Surrogate-model predictions

We ran ML-predicted r2SCAN+rVV10 on tetragonal AgYTe2(001) covered by cubic Cu3Au(100) (remark: this method failed a lab check: work of separation) and found that its work of separation is 1.37 J/m². When cubic CdF2(111) covered by trigonal CaMg2As2(0001) is calculated with ML-predicted r2SCAN+rVV10, the work of separation is 1.02 J/m². We ran ML-predicted r2SCAN+rVV10 on orthorhombic Sr2Sn(001) covered by NaCl-type ErAs(100) (remark: this method failed a lab check: work of separation) and found that its work of separation is 0.85 J/m². We ran ML-predicted r2SCAN+rVV10 on Pm-3m ZrRh3(100) on P-6m2 ZrTe(10-11) and found that its work of separation is 3.79 J/m². We ran ML-predicted r2SCAN+rVV10 on the N-terminated TaN(11−21) (ε-TaN type)–Al(001) interface (remark: this method has passed no lab check, and failed one on pairs that react) and found that its work of separation is 2.47 J/m². When NaCl-type ErAs(100) covered by tetragonal Ti2N(210) is calculated with ML-predicted r2SCAN+rVV10, the work of separation is 2.24 J/m². When orthorhombic NaAlF4(010) covered by orthorhombic Co2Si(100) is calculated with ML-predicted r2SCAN+rVV10 (remark: this method failed a lab check: work of separation), the work of separation is 0.56 J/m². We ran ML-predicted r2SCAN+rVV10 on cubic CaO(100) covered by cubic V3Sn(100) (remark: this method failed a lab check: work of separation) and found that its work of separation is 1.72 J/m². When rhombohedral RbYS2(10-14) covered by antifluorite Na2Te(110) is calculated with ML-predicted r2SCAN+rVV10, the work of separation is 0.34 J/m². We ran ML-predicted r2SCAN+rVV10 on cubic MgAu(110) covered by orthorhombic Nb2C(100) and found that its work of separation is 2.45 J/m². We ran ML-predicted r2SCAN+rVV10 on rhombohedral Ge4As2Te7(0001) covered by fcc Cu(110) (remark: this method failed a lab check: work of separation) and found that its work of separation is 1.44 J/m². We ran ML-predicted r2SCAN+rVV10 on monoclinic Ga2O3(100) covered by hexagonal Ti(10-10) (remark: this method failed a lab check: work of separation) and found that its work of separation is 2.27 J/m².